Machine-learning estimates, not calculations

[estimated r²SCAN+rVV10] hexagonal YCu₅ (101̄0)/fcc Ag (110) junction: ideal work of separation (W_sep) = 2.4 J m-2
[estimated r²SCAN+rVV10] cubic V₃Sn (100)/orthorhombic PtSi (100) junction: ideal work of separation (W_sep) = 3.4 J m-2
[estimated r²SCAN+rVV10] R-3m RbSmSe2(0001) on P-3m1 Ge2Sb2Te5(0001): ideal work of separation (W_sep) = 0.3 J m-2
[estimated r²SCAN+rVV10] P4/mmm FePt(100) on R-3m RbTmS2(10-14) (remark: this method failed a lab check: work of separation): ideal work of separation (W_sep) = 1.6 J m-2